All values below are estimates from a machine-learned model of what the named method would give, not calculations or measurements. Some random noise has been added.

The ML-DFT-HSE06 functional places the complex binding energy (positive if bound) for neutral defects for In on Ge's site next to interstitial Zr in diamond-cubic Ge (Fd-3m) at 1.7 eV.
The binding energy of the added interstitial that ML-DFT-HSE06 assigns to the vacancy-dopant cluster Sn2V in diamond-cubic Ge (Fd-3m) with the Mo interstitial attached (remark: all defects neutral) is 2.38 eV.
Checked the ML-DFT-HSE06 total vacancy-dopant binding energy for a cluster of four Zn substituted next to a vacancy in silicon (remark: all defects neutral) and got 7.0 eV.
For Li on Ge's site next to interstitial Pd in zinc-blende SiGe (F-43m, an ordered alloy), the E$_{bind}$ for neutral pair from neutral constituents (energy released on pairing) expected from ML-DFT-HSE06 is 3.7 eV.
With ML-DFT-HSE06, the pair binding energy (isolated defects minus complex) for neutral pair from neutral constituents for a Ca_Ge-Al_i pair in Ge is about 2.50 eV.
[ML-DFT-HSE06] The association energy (positive if bound) for neutral defects for a tungsten substitutional on silicon neighboring a hafnium substitutional on silicon (W_Si–Hf_Si) in zinc-blende Si₀.₅Ge₀.₅ (an ordered alloy) is 0.8 eV.
If ML-DFT-HSE06 is used for Li_{Si}–Ni_{Ge} in zinc-blende GeSi (F-43m, an ordered alloy), the resulting pairing energy for neutral pair from neutral constituents (positive if bound) is 0.74 eV.
In ML-DFT-HSE06, the pairing energy for neutral defects (energy cost of separating the pair) associated with an Al–P defect pair (AlGe–PGe) in Ge is 1.2 eV.
Turning to an interstitial Ag atom complexed with O on a lattice site (Ag_i–O_Si) in diamond cubic elemental silicon, the ML-DFT-HSE06 binding energy E_b (positive = bound) for neutral pair from neutral constituents amounts to 2.25 eV.
In ML-DFT-HSE06, the pairing energy (neutral pair from neutral constituents, positive means attraction) associated with the Br_Si–Li_Ge complex in zinc-blende SiGe (F-43m, an ordered alloy) is 3.4 eV.
Within the ML-DFT-HSE06 approximation, the incremental interstitial binding energy for one Mo atom in an interstitial position bound to a cluster of two N substituted next to a vacancy in Si (remark: all defects neutral) takes the value 2.12 eV.
In the case of O_{i}–Be_{Ge} in diamond-cubic Ge (Fd-3m, #227), the E_bind for neutral pair from neutral constituents (positive if bound) from ML-DFT-HSE06 is 1.1 eV.
Applied to a vacancy decorated with two Al and one In on adjacent substitutional sites in diamond cubic Si (Fd-3m), ML-DFT-HSE06 gives the total binding energy (fully separated minus clustered, neutral charge states throughout) as about 3.6 eV.
The ML-DFT-HSE06 number for the total binding energy (energy released on assembling the neutral cluster from isolated neutral defects) of the Sb2InV cluster in diamond cubic Si (Fd-3m) is about 5.0 eV.
Using ML-DFT-HSE06, we find that the binding energy (positive if they attract) (between neutral defects) for the Co-Ni pair (Co_i–Ni_Si) in diamond cubic silicon is 1.80 eV.
The complex binding energy for neutral pair from neutral constituents (isolated defects minus complex) that ML-DFT-HSE06 assigns to Br on Ge's site next to interstitial Mo in diamond-cubic Ge (Fd-3m) is 2.61 eV.
